{"formula": "KSrVCl6", "sg": "P312, No. 149", "xc": "ML-r2SCAN+U+rVV10", "effective mass of conduction electrons within the a–b plane [m₀]": 14.1}
{"formula": "MgTaInO6", "sg": "P4_2nm, No. 102", "xc": "ML-r2SCAN+U", "effective mass of conduction electrons within the a–b plane [m₀]": 3.8}
{"formula": "Bi6SnTe10", "sg": "R-3m, No. 166", "xc": "ML-r2SCAN+rVV10", "effective mass of conduction electrons within the a–b plane [m₀]": 0.167}
{"formula": "La3Sc5PbO14", "sg": "I4/mmm", "xc": "ML-DFT-r2SCAN", "effective mass of conduction electrons within the a–b plane [m₀]": 0.87}
{"formula": "InAlCuF6", "sg": "P312", "xc": "ML-r2SCAN+U", "effective mass of conduction electrons within the a–b plane [m₀]": 13.1}
{"formula": "KBe4AsPN", "sg": "R-3m", "xc": "ML-DFT-r2SCAN", "effective mass of conduction electrons within the a–b plane [m₀]": 0.36}
{"formula": "Na2CdPuTe4", "sg": "I-42m, No. 121", "xc": "ML-r2SCAN+rVV10", "effective mass of conduction electrons within the a–b plane [m₀]": 6.8}
{"formula": "Cs3YF6", "sg": "I4/m", "xc": "ML-DFT-r2SCAN", "effective mass of conduction electrons within the a–b plane [m₀]": 0.51}
{"formula": "LiBa2TcH6", "sg": "P-3m1, No. 164", "xc": "ML-DFT-r2SCAN", "effective mass of conduction electrons within the a–b plane [m₀]": 1.34}
{"formula": "BiNa2SbSe4", "sg": "I-4", "xc": "ML-r2SCAN+rVV10", "effective mass of conduction electrons within the a–b plane [m₀]": 0.35}
{"formula": "Sr3GdRhO6", "sg": "R-3c, No. 167", "xc": "ML-DFT-r2SCAN", "effective mass of conduction electrons within the a–b plane [m₀]": 6.9}
{"formula": "Ce4WO10", "sg": "I4/m", "xc": "ML-r2SCAN+U", "effective mass of conduction electrons within the a–b plane [m₀]": 20.1}
{"formula": "Ce6GeTe10", "sg": "R-3m, No. 166", "xc": "ML-r2SCAN+rVV10", "effective mass of conduction electrons within the a–b plane [m₀]": 12.5}
{"formula": "Ca(SH)F", "sg": "P6_3mc, No. 186", "xc": "ML-r2SCAN+rVV10", "effective mass of conduction electrons within the a–b plane [m₀]": 0.62}
{"formula": "Y2SrGeO6", "sg": "R-3, No. 148", "xc": "ML-r2SCAN+U", "effective mass of conduction electrons within the a–b plane [m₀]": 0.61}
{"formula": "NaAg2TlCl6", "sg": "R3, No. 146", "xc": "ML-r2SCAN+rVV10", "effective mass of conduction electrons within the a–b plane [m₀]": 0.52}
{"formula": "Cs5LiSb2", "sg": "R-3m", "xc": "ML-r2SCAN+rVV10", "effective mass of conduction electrons within the a–b plane [m₀]": 0.249}
{"formula": "KTmSe2", "sg": "R-3m, No. 166", "xc": "ML-r2SCAN+rVV10", "effective mass of conduction electrons within the a–b plane [m₀]": 0.45}
{"formula": "Na4CS4", "sg": "P-42_1c, No. 114", "xc": "ML-DFT-r2SCAN", "effective mass of conduction electrons within the a–b plane [m₀]": 0.89}
{"formula": "FrTcO4", "sg": "I4_1/amd, No. 141", "xc": "ML-DFT-r2SCAN", "effective mass of conduction electrons within the a–b plane [m₀]": 3.0}
{"formula": "NiIBr", "sg": "P6_3mc, No. 186", "xc": "ML-r2SCAN+U+rVV10", "effective mass of conduction electrons within the a–b plane [m₀]": 3.0}
{"formula": "TlMnCrCl6", "sg": "P312, No. 149", "xc": "ML-r2SCAN+U+rVV10", "effective mass of conduction electrons within the a–b plane [m₀]": 3.2}
{"formula": "RbK3S2", "sg": "P-4m2", "xc": "ML-r2SCAN+rVV10", "effective mass of conduction electrons within the a–b plane [m₀]": 0.40}
{"formula": "NaPb2F5", "sg": "I4/mcm", "xc": "ML-r2SCAN+rVV10", "effective mass of conduction electrons within the a–b plane [m₀]": 0.71}
{"formula": "HgMgCl4", "sg": "P-4m2, No. 115", "xc": "ML-r2SCAN+rVV10", "effective mass of conduction electrons within the a–b plane [m₀]": 0.50}
{"formula": "LiTlSn2Br6", "sg": "R3, No. 146", "xc": "ML-r2SCAN+rVV10", "effective mass of conduction electrons within the a–b plane [m₀]": 1.17}
{"formula": "Ra2SnTiO6", "sg": "P4mm, No. 99", "xc": "ML-DFT-r2SCAN", "effective mass of conduction electrons within the a–b plane [m₀]": 0.78}
{"formula": "Rb4PoS", "sg": "P4/mmm, No. 123", "xc": "ML-r2SCAN+rVV10", "effective mass of conduction electrons within the a–b plane [m₀]": 0.32}
{"formula": "CsSn2Nb3O10", "sg": "P4/mmm, No. 123", "xc": "ML-DFT-r2SCAN", "effective mass of conduction electrons within the a–b plane [m₀]": 0.47}
{"formula": "KLiNbOF5", "sg": "P4/nmm, No. 129", "xc": "ML-DFT-r2SCAN", "effective mass of conduction electrons within the a–b plane [m₀]": 20.9}
{"formula": "Ta2Te3W3O19", "sg": "P63mc", "xc": "ML-DFT-r2SCAN", "effective mass of conduction electrons within the a–b plane [m₀]": 1.71}
{"formula": "CsIn(PO4)(OH)", "sg": "P4_32_12, No. 96", "xc": "ML-DFT-r2SCAN", "effective mass of conduction electrons within the a–b plane [m₀]": 0.47}